Rough figures, taken from calculations and perturbed at random

When a S dopant on an As site adjacent to a Si dopant on an As site in GaAs is calculated with approximate HSE06, the pair binding energy (Fermi energy at the valence band edge, isolated defects minus complex) is 0.13 eV. When Zr migration by the interstitial mechanism in Y2O3 in Ia-3 (bixbyite, charge +4) is calculated with approximate r2SCAN (remark: r2SCAN's barrier changed by -0.51 eV from the smaller supercell to the larger, so it may not be converged in the cell's size; In r2SCAN a form with the displaced host atom further from the guest, or the host further rearranged, lies up to 0.5 eV below the lowest compact form), the E$_{m}$ (3D) is 1.91 eV. We ran approximate HSE06 on C on Si's site next to a vacancy of Si in alpha-quartz SiO2 in P3221 (remark: the host may rearrange around C_Si–v_Si(-1); C_Si–v_Si can rearrange into a lower defect) and found that its pair binding energy (($\mathrm{C_{Si}}$–$\mathrm{V_{Si}}$) (q = -1) formed from $\mathrm{C_{Si}}$ (q = 0) + $\mathrm{V_{Si}}$ (q = -1), isolated defects minus complex) is 1.15 eV. We ran approximate HSE06 on a Cl dopant on an O site adjacent to a S dopant on an O site in β-Ga$_{2}$O$_{3}$ and found that its pair binding energy (($\mathrm{Cl_{O}}$–$\mathrm{S_{O}}$) (q = +3) formed from $\mathrm{Cl_{O}}$ (q = +1) + $\mathrm{S_{O}}$ (q = +2), isolated defects minus complex) is 0.01 eV. When a N dopant on an O site adjacent to a Si dopant on a La site in hexagonal La$_{2}$O$_{3}$ is calculated with approximate HSE06, the pair binding energy (($\mathrm{N_{O}}$–$\mathrm{Si_{La}}$) (q = 0) formed from $\mathrm{N_{O}}$ (q = -1) + $\mathrm{Si_{La}}$ (q = +1), isolated defects minus complex) is 0.82 eV. When a C dopant on an O site adjacent to a C dopant on an O site in monoclinic HfO$_{2}$ is calculated with approximate HSE06 (remark: a level of C_O–C_O may be missing), the (−2/−1) CTL below the CBM is 1.8 eV. When a C dopant on an O site adjacent to a La dopant on a Hf site in monoclinic ordered Hf$_{0.5}$Zr$_{0.5}$O$_{2}$ in Pc, #7 (an ordered alloy) is calculated with approximate HSE06, the (−3/−1) CTL above the VBM is 3.47 eV. We ran approximate HSE06 on a C dopant on an O site adjacent to a F dopant on an O site in corundum (Al$_{2}$O$_{3}$) (remark: C_O–F_O(+5) may not be converged; C_O–F_O(+4) may not be converged; the host may rearrange around C_O–F_O(+5)) and found that its (+4/+5) CTL above the VBM is 0.58 eV. When vanadium migration by the interstitial mechanism in GeO2 in P42/mnm (rutile, charge +2, unpaired electrons: 3) is calculated with approximate r2SCAN, the migration barrier height along [0 0 1] is 1.54 eV. When a Li dopant on a Zn site adjacent to F at an interstitial site in monoclinic ZnGaInO$_{4}$ in P2/m, #10 (an ordered alloy) is calculated with approximate HSE06 (remark: Li_Zn–F_i(0) can rearrange into a lower defect; Li_Zn–F_i can rearrange into a lower defect), the (−1/0) CTL above the VBM is 0.74 eV. When a Zn dopant on an Al site adjacent to a vacancy on the N sublattice in AlN is calculated with approximate HSE06 (remark: at or just beyond a band edge in HSE06), the (−3/−2) CTL above the VBM is 6.05 eV. When a Ga dopant on a Si site adjacent to a vacancy on the C sublattice in 4H-SiC is calculated with approximate HSE06, the pair binding energy (Fermi energy at the conduction band edge, isolated defects minus complex) is -0.25 eV. We ran approximate HSE06 on a Nb dopant on a W site adjacent to H at an interstitial site in 2H-WSe$_{2}$ and found that its pair binding energy (neutral defects, isolated defects minus complex) is 1.54 eV. When a N dopant on an O site adjacent to a vacancy on the O sublattice in anatase TiO$_{2}$ is calculated with approximate HSE06 (remark: N_O–v_O(+7) may not be converged; a level of N_O–v_O may be missing), the pair binding energy (Fermi energy at mid-gap, isolated defects minus complex) is -0.16 eV. When $\mathrm{Sb_{i}}$ migration in tetragonal SnO in P4/nmm, #129 (tetragonal, -1 charge state) is calculated with approximate HSE06, the migration barrier in the (0 0 1) plane is 0.32 eV. When an Al dopant on a Zr site adjacent to a Si dopant on a Zr site in monoclinic ZrO$_{2}$ in P2$_{1}$/c, #14 is calculated with approximate HSE06 (remark: the host may rearrange around Al_Zr–Si_Zr(+1)), the (0/+1) CTL above the VBM is 0.4 eV.